formula, method, remark, total dielectric constant (electronic + ionic)
"melt-quenched amorphous germanium-selenium-sulfur (44 at.% Ge, 22 at.% Se and 34 at.% S)", ML-r2SCAN, a learned potential made the glass, 14.7
melt-quenched amorphous Zn-Si-Ga-O (cation ratio Zn:Si:Ga = 55:28:17), ML-r2SCAN, a learned potential made the glass, 9.4